A fitted model's guesses for materials that may not exist (not simulated directly):

[ML-r²SCAN] crystalline Zr3Ca on amorphous HfO2 with 2 O/nm² between them (remark: a learned potential made the glass): unrelaxed work of separation = 3.74 J/m²
[ML-r²SCAN with HSE06's shift] a-Ga29Sb31Se40 (remark: a learned potential made the glass; this method failed a lab check): predicted Tauc gap = 0.84 eV
[ML-r²SCAN+rVV10 with HSE06 band edges] Ag (111)/ZnWO4 (010) (remark: this method failed a lab check): electron barrier = 0.60 eV
[ML-r²SCAN+rVV10] amorphous As33Zr67 at 2.637 g/cm³ (remark: a learned potential made the glass): Young's modulus = 127 GPa
[ML-HSE06+D3] BaOC (Cmce): electronic permittivity = 3.54
[ML-r²SCAN] BaCa2In2Ge (Pmm2, orthorhombic): bulk modulus = 34.1 GPa
[ML-r²SCAN+rVV10] AgIn5Se8 (001) grown on cubic ZnS (110) (remark: this method failed a lab check): work of separation = 0.31 J/m²
[ML-r²SCAN] Mo deposited on N-terminated diamond (110): interface energy = 4.66 J/m²